# Values estimated by a neural network (not first-principles results)

- YNi5Ge2 in Immm: ML-r2SCAN σ_abs/V for a small spherical nanoparticle in water at λ = 700–1350 nm 4.52 μm²/μm³
- Zr5GaBi in I4/mmm: ML-r2SCAN σ_abs/V for a small spherical nanoparticle in water at λ = 700–1350 nm 5.00 μm²/μm³
- In3Pt12Al in P4/mmm: ML-r2SCAN σ_abs/V for a small spherical nanoparticle in water at λ = 700–1350 nm 3.89 μm²/μm³
- BaPd3Al5 in Cmcm: ML-r2SCAN σ_abs/V for a small spherical nanoparticle in water at λ = 700–1350 nm 4.44 μm²/μm³